cubic Ce3Sb4 (I-43d) by ML-HSE → formation energy -1.17 eV/atom
In0.5625Ga0.4375As0.3125P0.6875/Hg0.5Zn0.5S on ZnSe(001) by ML-HSE06 with spin–orbit coupling (remark: this method failed a lab check) → hole barrier from the first layer into the second 0.76 eV
trigonal SiTe2(0001) on top of hexagonal Ru(10-10) by ML-r²SCAN+rVV10 (remark: this method failed a lab check) → work of separation 2.76 J/m²
tetragonal TaMnPdO6 (I-42d) by ML-r²SCAN → mean lattice thermal conductivity with one isotope of each element at 300 K by the Boltzmann equation in r2SCAN 9.7 W/(m K)
rhombohedral Ag2SnSe2 (R-3m) by ML-r²SCAN → plasma frequency 1.54 eV
DyCoSi (P4/nmm) by ML-r²SCAN → bulk modulus 92 GPa
CaBi2 in contact with Si(100) by ML-r²SCAN with HSE06 band edges (remark: this method failed a lab check) → electron barrier 0.33 eV
tetragonal CuTiS2 (I-42d), Cu_Ti by ML-r²SCAN with HSE06 band edges (remark: further charges may be stable) → transition level above valence band (0/-1) 0.61 eV
Mg2ZnRu3 (P63/mmc), (10-12) surface by ML-r²SCAN → surface energy 1.71 J/m2
LaScO3–YLuO3 heterointerface, strained to GdScO3 (001) by an ML model of a dielectric-dependent hybrid with spin–orbit coupling (remark: this method failed a lab check) → electron barrier from the first layer into the second 0.51 eV
glassy Ti0.77Si0.17B0.06O0.96N0.67 by ML-r²SCAN+rVV10 (remark: a learned potential made the glass) → formation energy -2.41 eV/atom
La2CoAs3 (P21/m) by ML-r²SCAN+rVV10 → formation energy -1.16 eV/atom
triclinic Ta2VF12 (P-1) by ML-r²SCAN+U → hole mass 37 m_e
glassy Ta2O5-doped SiO2 (7.5 mol% Ta2O5) by ML-r²SCAN with HSE06's shift (remark: a learned potential made the glass; this method failed a lab check) → predicted Tauc gap 5.77 eV
monoclinic hafnium molybdate (C2/c), N_O by ML-r²SCAN with HSE06 band edges (remark: further charges may be stable) → transition level above valence band (+1/0) 1.65 eV
PtSn on 4H-SiC(000-1) by ML-r²SCAN → interface energy 1.33 J/m²